{"compound": "amorphous Sn0.38As0.19Se0.43", "method": "ML-r2SCAN+rVV10", "remark": "a learned potential made the glass", "Young's modulus [GPa]": 27.1}
{"compound": "AlSF", "space_group": "P4_2/mmc", "method": "ML-r²SCAN", "electronic permittivity": 4.02}
{"compound": "YInSr2Te5", "space_group": "Cmc2_1", "method": "ML-r2SCAN+rVV10", "hole mass [m_e]": 0.73}
{"compound": "amorphous Ge0.52Bi0.26Hf0.14Si0.08O1.87", "method": "ML-r2SCAN+rVV10", "remark": "a learned potential made the glass", "Young's modulus [GPa]": 60}
{"compound": "MnTlBr3", "space_group": "Pnma", "system": "(102) slab, from the bulk band edges", "method": "ML-r2SCAN+rVV10", "ionization energy [eV]": 6.38}
{"compound": "amorphous Al0.58Ga0.3Si0.12O1.56", "method": "ML-r²SCAN", "remark": "a learned potential made the glass", "static dielectric constant": 8.8}
{"compound": "HfBaPNO8", "space_group": "P6_3/mmc", "system": "V_Ba^{0} defect, Ba-rich regime", "method": "ML-r²SCAN", "formation energy [eV]": 11.98}
{"compound": "Cd4MnS5", "space_group": "R3m", "system": "Cd–Mn antisite pair, charge: 0", "method": "ML-r2SCAN+rVV10", "energy to exchange two nearby atoms [eV]": -0.07}
{"compound": "SiTeO4", "space_group": "P2/m", "method": "ML-r2SCAN+rVV10", "hole mass [m_e]": 1.40}
{"compound": "ZnYCsTe3", "space_group": "Cmcm", "system": "(011) slab", "method": "ML-r2SCAN+rVV10", "surface energy [J/m²]": 0.41}
{"compound": "KCa3(CO3)4", "space_group": "R32", "system": "(10-11) surface", "method": "ML-r²SCAN", "work function [eV]": 5.42}
{"compound": "monolayer PtTe2 on Co(0001)", "method": "ML-r2SCAN+rVV10", "unrelaxed work of separation [J/m²]": 1.52}
{"compound": "Rh (100)/1L MoSi2N4 contact", "method": "ML-r2SCAN+rVV10 with HSE06 band edges", "remark": "this method failed a lab check", "electron barrier [eV]": 0.40}
{"compound": "Rh2HoSiC", "space_group": "Cmcm", "method": "ML-r²SCAN", "plasma energy in r2SCAN [eV]": 3.51}
{"compound": "NbPbLa2O3N3", "space_group": "P2_1", "system": "(100) slab", "method": "ML-r²SCAN", "ionization energy [eV]": 4.87}
{"compound": "Cs3SeF", "space_group": "Pm-3m", "method": "ML-r2SCAN+rVV10", "electron effective mass [electron masses]": 0.34}